Formula, Space group, Method, Result
rhombohedral Fe2ReYB2, R-3m, ML-r2SCAN, unscreened plasma frequency 2.4 eV
rhombohedral CdZn2Li6Na3F18, R3m, ML-r2SCAN, unscreened plasma frequency 0.6 eV
trigonal Au4Pd3Ag2, P3, ML-r2SCAN, unscreened plasma frequency 5.6 eV
tetragonal Ga4CuMg3, P4/mmm, "ML-r²SCAN, from the Fermi surface", average unscreened plasma frequency 8.5 eV